Y3Ba on amorphous HfO2; ML-r²SCAN (remark: a learned potential made the glass; this method failed a lab check); gate electrode EWF 3.2 eV
Ni-Pd-Ti compound Ni3Pd8Ti3 [Immm, no. 71], (130) surface plane; ML-r2SCAN+rVV10; WF 4.6 eV
hexagonal CdS(11-20)/cubic ZnS(110) stack; ML-r2SCAN+rVV10 (remark: this method failed a lab check); ideal work of separation (W_sep) 0.5 J m-2
Ti-Zr-Ag compound Ti3Zr4Ag8 [C2/m, no. 12], (010) surface plane; ML-r²SCAN; WF 4.1 eV
Pd4Zn14Al17Ti3Sr2 [P4/nmm, no. 129]; ML-r²SCAN; B0 95 GPa
a-Mg16.2Si13.8Ta9.5O46.6N13.9; ML-r²SCAN (remark: a learned potential made the glass); energy of formation per atom -2.5 eV/atom
1T-TaS2/single-layer SnSe junction; ML-r2SCAN+rVV10 with HSE06 band edges (remark: this method failed a lab check); Schottky barrier Φn 1.5 eV
RuRb2I2Cl4 [I4/mmm, no. 139]; ML-r2SCAN+U; effective hole mass 2.0 mₑ